At the ML-r²SCAN+rVV10 level, Y₈As₃N₃ (R3̄m, no. 166) shows a R at λ = 550 nm of 23.9 %.
According to ML-r²SCAN+U+rVV10, calcium tantalum vanadium oxide (Ca₂Ta₂VO₈) (C2/c, no. 15) has a saturation magnetization of 0.000 T.
According to ML-r²SCAN+U, PbCo(SeO3)2 (Cmc21) (at 300 K) has a frequency at which the normalised accumulated lattice thermal conductivity reaches 50% of 36.1 cm-1.
According to ML-r2SCAN meta-GGA, ytterbium niobium germanide (YbNbGe) (Pnma, no. 62) has an abs. cross section per particle volume (small sphere in water, 700–1350 nm) of 5.21 μm²/μm³.
At the ML-r2SCAN meta-GGA level, Pt2Ni2Sc (P4/mbm) shows a figure of merit ρ0λ of 14.2 ×10⁻¹⁶ Ω m².
According to ML-r2SCAN meta-GGA, HfZn2TiCu2 (C2) has a maximum Drude plasma frequency of 3.89 eV.
According to ML-r2SCAN meta-GGA, Sc₃CoRh₂ intermetallic (P3̄m1, no. 164) has a maximum Drude plasma frequency of 3.57 eV.
At the ML-r2SCAN meta-GGA level, Mg2Ta2Ti4MnAl (Fmm2) shows a ρ0λ along the best axis of 15.9 ×10⁻¹⁶ Ω m².
According to ML-r2SCAN meta-GGA, La₂In₈Pt intermetallic (P4̄2m, no. 111) has a ρ0λ along the best axis of 16.1 ×10⁻¹⁶ Ω m².
At the ML-r²SCAN+rVV10 level, Co₂MnSi(110) (Fm3̄m) covered by LiCl(100) (Fm3̄m) shows a minimum atom–atom distance between film and substrate of 2.52 Å.
At the ML-r2SCAN meta-GGA level, Y₃LuGe₄Au₄ (P6₃mc, no. 186) shows a R at λ = 650 nm of 55.3 %.
At the ML-r2SCAN meta-GGA level, Ca₃P₄O₁₃ (P1̄, no. 2) shows a centroid of the phonon DOS of 495 cm-1.